Estimated by a model fitted to DFT

zinc-blende InP, single Ga atom replacing P next to the S_P substitutional defect by estimated HSE06 (remark: shallow levels aren't counted) -> transition level for 0/-1 relative to the VBM 0.88 eV
wurtzite AlN, Cd on the Al sublattice with a single Cr interstitial as its nearest neighbour by ML-estimated HSE06 (remark: shallow levels aren't counted) -> transition level for +1/0 relative to the VBM 2.57 eV
baddeleyite-type HfO2, C_Hf-Cu_i pair by ML-estimated HSE06 (remark: shallow levels aren't counted) -> transition level above valence band (+1/-1) 3.66 eV
diamond, tin substituting for carbon next to an iron interstitial by ML-predicted HSE06 (remark: shallow levels aren't counted) -> ε(+2/+1) − E_V 1.04 eV
hexagonal La2O3, single Ga atom replacing La as a nearest neighbour of F at a site normally held by O by ML-predicted HSE06 (remark: shallow levels aren't counted) -> location of ε(+1/-1) above the valence band edge 4.2 eV
4H-SiC (P63mc), nearest-neighbor pair of interstitial Ni and a missing Si atom by ML-estimated HSE06 (remark: shallow levels aren't counted) -> transition level above valence band (-1/-2) 2.11 eV
zinc-blende GaP, Co interstitial as a nearest neighbour of one W atom in place of a host Ga atom by ML-HSE06 (remark: shallow levels aren't counted) -> ε(+1/0) referenced to the valence band edge 1.31 eV
α-quartz SiO2, complex of Ga at a Si site and Y in place of one Si atom by estimated HSE06 (remark: shallow levels aren't counted) -> transition level above valence band (+1/0) 1.09 eV
wurtzite ZnO, Cl_O-F_i complex by ML-HSE06 (remark: shallow levels aren't counted) -> transition level above valence band (+1/0) 0.07 eV
rock-salt MgO, Sc substituting for Mg and a single H interstitial side by side by ML-HSE06 (remark: shallow levels aren't counted) -> transition level for +2/0 relative to the VBM 4.06 eV
HfZrO4 (Pc), Sb_Hf-V_Zr complex, an ordered alloy by ML-estimated HSE06 (remark: shallow levels aren't counted) -> transition level for +1/0 relative to the VBM 1.37 eV
diamond cubic Si (Fd-3m), extra O atom between lattice sites adjacent to Be at a site normally held by Si by estimated HSE06 (remark: shallow levels aren't counted) -> ε(-1/-2) above the valence band maximum 0.34 eV